Estimated by a model fitted to DFT

With estimated HSE06, we obtain for the Zr-on-B substitution with a single O atom replacing N as its nearest neighbour in hexagonal BN a E_B (neutral) of 3.56 eV. With ML-estimated HSE06, we obtain for Ca on the Hf sublattice next to the Na_Hf substitutional defect in monoclinic HfO2 an energy released by the reaction Ca_Hf(-2) + Na_Hf(-1) → Ca_Hf–Na_Hf(-3) of 0.48 eV. With surrogate r2SCAN, we obtain for Mo on interstitial sites in the 0 charge state in ZrO2 (P21/c) (monoclinic) a diffusion barrier of 2.6 eV. Calculations on the As_Ga substitutional defect and an interstitial Ga atom side by side in wurtzite GaN with estimated HSE06 yield a Fermi-level-dependent binding energy at the valence band's top of -2.6 eV. Calculations on the nearest-neighbour configuration of one K atom in an interstitial position and Re occupying one W site in tungstenite (WS2) (P63/mmc) with surrogate HSE06 yield a complex binding energy for total charge 0 of 0.46 eV. Calculations on Sb on interstitial sites in the +3 charge state in SnO (P4/nmm) (tetragonal) with ML-estimated r2SCAN yield a migration energy of 1.07 eV. With ML-estimated HSE06, we obtain for a complex of an As_Zn substitution and calcium substituting for zinc in zinc-blende ZnS a complex binding energy for total charge +1 of 0.25 eV. Calculations on Ga at a Zn site paired with the Se vacancy in zinc-blende ZnSe with ML-estimated HSE06 yield a defect-pair binding energy for Ga_Zn(+1) + v_Se(+2) → Ga_Zn–v_Se(+3) of -0.76 eV. Calculations on substitutional antimony on the lanthanum sublattice next to a missing oxygen atom in hexagonal La2O3 with ML-HSE06 yield a binding energy (positive if they attract) (Sb_La(-2) + v_O(+1) → Sb_La–v_O(-1)) of 1.2 eV. Calculations on interstitial C next to interstitial Cl in C (Fd-3m) with ML-HSE06 yield a binding energy of the neutral pair of 4.43 eV. With ML-predicted HSE06, we obtain for a complex of the Mn-on-In substitution and a single S atom replacing O at nearest-neighbour separation in bixbyite In2O3 (Ia-3) (remark: shallow levels aren't counted) a ε(+6/+4) − E_V of 0.54 eV. With ML-estimated HSE06, we obtain for the nearest-neighbour pair of a single Li interstitial and a single Cr interstitial in β-Ga2O3 a stabilization energy of the pair in Cr_i(+2) + Li_i(+1) → Cr_i–Li_i(+3) of -0.54 eV.